Learned estimates of DFT results for real and hypothetical materials (not first-principles results).

| crystal | space group | case | theory | remark | result |
|---|---|---|---|---|---|
| triclinic PrZn7Hg5PS16 | #2 | - | ML-DFT (r2SCAN) | - | r2SCAN-calculated ε_inf 6.37 |
| trigonal Sc2AgGa3 | #156 | - | ML-DFT (r2SCAN) | - | bulk modulus 90 GPa |
| cubic Rh(100) deposited on orthorhombic LaLuO3(100) | - | - | ML-r²SCAN+rVV10 with HSE06 band edges | this method failed a lab check | n-type Schottky barrier height 3.39 eV |
| rhombohedral AuP2C2(10-14) slab | #166 | - | ML-r²SCAN+D4 | - | vacuum work function 5.18 eV |
| NbC(100)/ML SnO contact | - | - | ML-r²SCAN+rVV10 | - | unrelaxed work of separation W_sep 0.66 J m⁻² |
| tetragonal Ba2ZrO4(001) with a cubic Co2FeAl(110) overlayer, lattice match 2 | - | - | ML-r²SCAN+rVV10 | this method failed a lab check | W_sep 0.90 J m⁻² |
| amorphous La2O3/InGaAs2 gate stack | - | - | ML-r²SCAN with hybrid band edges | a learned potential made the glass; this method failed a lab check | CBO (La2O3 − InGaAs2) 2.70 eV |
| monoclinic Cu2AuV3O12 | #15 | - | ML-hybrid DFT (HSE06) | - | high-frequency dielectric constant ε_∞ 4.74 |
| trigonal Li3AcP2 | #164 | - | ML-DFT (r2SCAN) | - | static relative permittivity 24.9 |
| tetragonal ordered Ni2Ge0.5Si0.5(102) slab | #99 | - | ML-DFT (r2SCAN) | - | γ_surf 1.68 J m⁻² |
| Mg3Ti2VN6 | P-1 | - | ML-hybrid DFT (HSE06) | - | estimated energy band gap 1.32 eV |
| monoclinic ZnIn2Ga2As4Te | #8 | temperature: 300 K | ML-r²SCAN+rVV10 | - | monoisotopic lattice thermal conductivity 10.6 W/(m K) |
| monoclinic Li4ScHf2N5 | #14 | - | ML-DFT (r2SCAN) | - | estimated energy band gap 1.73 eV |
| GdCo3C3 | P63/mmc | - | ML-DFT (r2SCAN) | - | bulk modulus 220 GPa |
| SrRh | P63/mmc | - | ML-r²SCAN+rVV10 | without LO-TO splitting | highest-frequency Γ mode without LO–TO splitting 211 cm-1 |
| hexagonal boron nitride | #194 | Co_B center | ML-PBE0 | further charges may be stable | charge-state transition level (0/−1) referenced to the VBM 2.68 eV |
| rhombohedral ordered ErTlTe0.5Se1.5 | #166 | - | ML-r²SCAN+rVV10 | - | effective hole mass 0.274 m_0 |
| cubic holmium sesquioxide | - | oxygen diffusion via vacancies, ion charge: -2, path: the easiest | ML-HSE06 on a learned potential's paths | - | activation energy for migration 1.01 eV |
| YMgCrS4 | Imma | - | ML-r²SCAN+rVV10 | - | static relative permittivity 11.4 |
| tetragonal Al2UO6 | #136 | - | ML-DFT (r2SCAN) | - | modulus of rigidity 100 GPa |
| cubic LaAlO3(110) with an orthorhombic TaNi3(010) overlayer | - | - | ML-r²SCAN+rVV10 | this method failed a lab check | W_sep 2.26 J m⁻² |
| orthorhombic BaAu2P4(111) with a tetragonal InPS4(100) overlayer | - | - | ML-r²SCAN+rVV10 | this method failed a lab check | W_sep 0.68 J m⁻² |
| trigonal K3LiZn2F9(0001) slab | #164 | - | ML-DFT (r2SCAN) | - | γ_surf 0.50 J m⁻² |
| tetragonal Y2Pt(211) slab | #140 | - | ML-DFT (r2SCAN) | - | r²SCAN adsorption energy of NH3 -1.11 eV |
| YMg4Co | Pmma | - | ML-DFT (r2SCAN) | - | ΔH_f 0.00 eV atom⁻¹ |
| monoclinic barium disulfide | #15 | P_S center, in the growth environment that most promotes this defect | ML-r²SCAN+rVV10 with HSE06 band edges | further charges may be stable | energy of defect formation with the Fermi level at the gap centre 3.24 eV |
| orthorhombic Cu2SnTe3(010) with a hexagonal V2AlC(0001) overlayer | - | - | ML-r²SCAN+rVV10 | this method failed a lab check | W_sep 2.69 J m⁻² |
| rhombohedral elemental bismuth | #166 | dilute-limit Sr incorporation | ML-r²SCAN+rVV10 | - | heat of solution ΔH_sol from the pure element -1.23 eV |
| trigonal CaMg2As2(0001) with a cubic PbTe(100) overlayer | - | - | ML-r²SCAN+rVV10 | this method failed a lab check | W_sep 0.64 J m⁻² |
| tetragonal SrZnF4(001) with a cubic Au(110) overlayer | - | - | ML-r²SCAN+rVV10 | this method failed a lab check | W_sep 0.49 J m⁻² |
| BaSiO3 | P21/c | (012) surface, from the bulk band edges | ML-DFT (r2SCAN) | - | ionization potential (IP) 5.71 eV |
| cubic YPt3(111) deposited on trigonal Ag2BaS2(0001) | - | - | ML-r²SCAN+rVV10 with HSE06 band edges | this method failed a lab check | n-type Schottky barrier height 0.35 eV |